Learned estimates of DFT results for materials that may not exist.

At the ML-r²SCAN with HSE06 band edges level, Pt on Si's site in Ru3Al2Si3 in P-1 (remark: further charges may be stable) shows a (0/-) acceptor level above the valence band of 0.10 eV.
At the ML-r²SCAN with HSE06 band edges level, an Ag monovacancy in hexagonal Ag1 Nd3 S7 Si1 in P63 (remark: further charges may be stable; 4f levels left out) shows a (0/-) acceptor level above the valence band of 0.62 eV.
At the ML-DFT-HSE06 level, Zn vacancy in SrZn2Ge2O7 in Cmcm (remark: further charges may be stable) shows a (0/-) acceptor level above the valence band of 1.31 eV.
According to ML-DD-RSH-CAM, a Tl monovacancy in tetragonal Tl2GaAlTe4 (thallium gallium aluminum telluride) in I-4 (remark: further charges may be stable) has a (0/-) acceptor level above the valence band of 0.00 eV.
At the ML-DFT-HSE06 level, an Al atom occupying a Si lattice site in zinc silicate phase II (remark: further charges may be stable) shows a (0/-) acceptor level above the valence band of 1.05 eV.
According to ML-DFT-HSE06, Ta on S's site in TaCu2AgSe3S in Cc (remark: further charges may be stable) has a (0/-) acceptor level above the valence band of 1.59 eV.
At the ML-DD-RSH-CAM level, a Tl atom occupying a Pb lattice site in cubic lead(II) sulfide (PbS) in Fm-3m (remark: further charges may be stable) shows a (0/-) acceptor level above the valence band of 0.00 eV.
At the ML-DFT-HSE06 level, a Nb atom occupying a W lattice site in cubic tungsten dinitride (WN2) in Fd-3m (remark: further charges may be stable) shows a (0/-) acceptor level above the valence band of 0.30 eV.
According to ML-r²SCAN+rVV10 with HSE06 band edges, a La atom occupying a Si lattice site in kesterite Ag2ZnSiSe4 (remark: further charges may be stable) has a (0/-) acceptor level above the valence band of 0.36 eV.
At the ML-DFT-HSE06 level, a vanadium atom occupying a Gd lattice site in monoclinic Ca2 Gd1 O6 Sb1 in Pc (remark: further charges may be stable) shows a (0/-) acceptor level above the valence band of 3.86 eV.
At the ML-DD-RSH-CAM level, an Ag monovacancy in tetragonal Ag2 Al1 B1 S4 in I-4 (remark: further charges may be stable) shows a (0/-) acceptor level above the valence band of 0.27 eV.
According to ML-r²SCAN+rVV10 with HSE06 band edges, a S self-interstitial in orthorhombic Ba1 S3 Se1 in Pnma (remark: further charges may be stable) has a (0/-) acceptor level above the valence band of 1.88 eV.
At the ML-r²SCAN with HSE06 band edges level, a Sn atom occupying an As lattice site in cubic As8 Au6 La3 Y3 in I-43d (remark: further charges may be stable) shows a (0/-) acceptor level above the valence band of 0.16 eV.
According to ML-DD-RSH-CAM, interstitial Ta in InTaO4 in P2/c (remark: further charges may be stable) has a (0/-) acceptor level above the valence band of 5.75 eV.
According to ML-r²SCAN with HSE06 band edges, a N atom occupying an O lattice site in monoclinic O4 Te1 Ti1 in C2/c (remark: further charges may be stable) has a (0/-) acceptor level above the valence band of 0.96 eV.
According to ML-r²SCAN with HSE06 band edges, Cl on O's site in V2O5 in P21/c (remark: further charges may be stable) has a (0/-) acceptor level above the valence band of 3.16 eV.
According to ML-DFT-HSE06, an Al-on-B antisite defect in orthorhombic Al1 B1 Ca1 O4 in Ccc2 (remark: further charges may be stable) has a (0/-) acceptor level above the valence band of 6.48 eV.
According to ML-r²SCAN with HSE06 band edges, a Sb-on-Si antisite defect in tetragonal Sb2 Si1 Zn1 in I41/a (remark: further charges may be stable) has a (0/-) acceptor level above the valence band of 0.74 eV.
According to ML-DFT-HSE06, a Sn atom occupying a Bi lattice site in orthorhombic bismuth(III) sulfide (Bi2S3) in Pnma (remark: further charges may be stable) has a (0/-) acceptor level above the valence band of 0.86 eV.
At the ML-DFT-HSE06 level, a H monovacancy in monoclinic C10H22Br2N2 in C2/c (remark: further charges may be stable) shows a (0/-) acceptor level above the valence band of 4.23 eV.
At the ML-r²SCAN with HSE06 band edges level, Co on Zr's site in ZrSiO4 in I41/amd (remark: further charges may be stable) shows a (0/-) acceptor level above the valence band of 1.34 eV.
At the ML-DD-RSH-CAM level, C on O's site in La2O3 in P-3m1 (remark: further charges may be stable) shows a (0/-) acceptor level above the valence band of 3.85 eV.
According to ML-r²SCAN with HSE06 band edges, Cr on Al's site in Y3Al5O12 in Ia-3d (remark: further charges may be stable) has a (0/-) acceptor level above the valence band of 5.03 eV.
At the ML-DFT-HSE06 level, a Mg atom occupying a Sc lattice site in monoclinic scandium disilicate (Sc2Si2O7) in C2/m (remark: further charges may be stable) shows a (0/-) acceptor level above the valence band of 0.87 eV.